| Formula | Space group | System | Theory | Ionisation energy [eV] |
|---|---|---|---|---|
| (0001)-oriented rhombohedral Sn$_{2}$GeO$_{4}$ surface | R-3m | from the bulk band edges | ML-r²SCAN+rVV10 | 4.90 |
| (110)-oriented orthorhombic Zn$_{2}$InPN$_{4}$ surface | Pmn2$_{1}$ | from the bulk band edges | ML-HSE06 hybrid DFT | 5.63 |
| (100)-oriented orthorhombic La$_{2}$ThTaN$_{5}$ surface | Cmc2$_{1}$ | from the bulk band edges | ML-r2SCAN meta-GGA | 3.12 |
| (101)-oriented tetragonal Ga$_{2}$SnSe$_{4}$ surface | I4/m | from the bulk band edges | ML-HSE06 hybrid DFT | 5.66 |
| (01-12)-oriented rhombohedral La$_{2}$Mg$_{2}$TeO$_{8}$ surface | R3 | from the bulk band edges | ML-HSE06 hybrid DFT | 6.31 |
| Na4WO2N2 | P-1 | (011) surface, from the bulk band edges | ML-HSE06 hybrid DFT | 4.07 |
| (010)-oriented triclinic CrTi$_{23}$O$_{48}$ surface | P1 | from the bulk band edges | ML-HSE06 hybrid DFT | 7.64 |
| (023)-oriented monoclinic Mg$_{4}$TeMo$_{2}$IrBrO$_{13}$ surface | Cm | from the bulk band edges | ML-HSE06 hybrid DFT | 6.46 |